Approximate values: calculated results with some random noise added.

The entry for a Σ11(332) grain boundary in Rh with C in hole 1, in a 2-fold cell records the approximate r²SCAN (Ansatz, on a learned potential's structure, mesh ang: 32) segregation energy per defect as -0.58 eV.
Applied to L12 HfIr$_3$ (100) grown on hexagonal BN (0001) (remark: this method failed a lab check: work of separation), approximate r²SCAN+rVV10 gives the work of separation as 0.75 J/m².
For reference, the approximate HSE06 with spin–orbit coupling hole barrier from the first layer into the second for an Al$_{0.125}$Ga$_{0.875}$As$_{0.5625}$P$_{0.4375}$/ZnS$_{0.375}$Se$_{0.25}$Te$_{0.375}$ heterostructure grown on Ge(110) is about 0.1 eV.
Within approximate r2SCAN, the segregation energy per defect for a (11$\bar{2}$3) GB in Ru with O inserted in interstice 1 comes to about -1.67 eV.
With the approximate r2SCAN functional, the upper bound on the migration barrier (in all three dimensions) for vanadium migration by the interstitial mechanism in SnO2 (P42/mnm, rutile, charge +3, unpaired electrons: 2) works out to 1.9 eV.
We consider Cu diffusing interstitially in bulk 2H-MoS$_2$ (P6$_3$/mmc, #194, q=+1), for which the approximate r2SCAN migration barrier (within the (0 0 1) plane) is about 0.5 eV.
If you need the migration barrier (in all three dimensions) for He diffusing interstitially in zinc-blende GaSb (F$\bar{4}$3m, #216, q=0), approximate r2SCAN gives 1.3 eV.
Going by approximate HSE06, the binding energy (positive if they attract) (between neutral defects) for a pair made of a Cl dopant on a S site and a Re dopant on a Mo site in molybdenite (MoS$_2$) (P6$_3$/mmc, #194) (remark: the donor level of Re_Mo is probably too deep) should be 0.6 eV.
System: a pair made of a F dopant on an O site and an O self-interstitial in corundum (Al$_2$O$_3$) (remark: the host may rearrange around F_O–O_i(+1); F_O–O_i(0) has rearranged away from the named sites); functional: approximate r2SCAN; metastable transition level above valence band (+1/0): about 1.82 eV.
For Pmc21 AlInN2(110) [wurtzite (10-10)] on P21/c HfO2(10-1), the approximate r²SCAN+rVV10 work of separation is about 2.39 J/m².
According to approximate HSE06, the transition level below conduction band (0/-1) for N on O's site next to N on O's site in alpha-quartz SiO2 (P3221) (remark: the host may rearrange around N_O–N_O(0); N_O–N_O(0) may not be converged) equals 3.1 eV.
At the approximate HSE06 level, the binding energy (positive if they attract) (between neutral defects) for a pair made of an Y dopant on an Al site and an Al vacancy defect in corundum (Al$_2$O$_3$) (remark: Y_Al–v_Al can rearrange into a lower defect; v_Al can rearrange into a lower defect) is about 1.70 eV.
Modelling cubic ZrO$_2$ (110)/orthorhombic Si$_2$CN$_4$ (100) with approximate r²SCAN+rVV10 with HSE06 band edges, one finds that the valence offset (film less substrate) is about -1.05 eV.
The approximate r2SCAN value of the upper bound on the migration barrier (within the (1 0 0) plane) for Y migration by the vacancy mechanism in ZrO2 (P21/c, monoclinic, on Zr's site, paired with a vacancy of Zr, charge -5) (remark: The guest and the vacancy have formal charges of one sign, so they may repel, and be kept together only by the definition) is about 3.0 eV.
